Estimated by a model fitted to DFT

{"formula": "tetragonal zirconia", "case": "diffusion of interstitial niobium, q=+2", "xc": "estimated r2SCAN", "migration barrier [eV]": 2.51}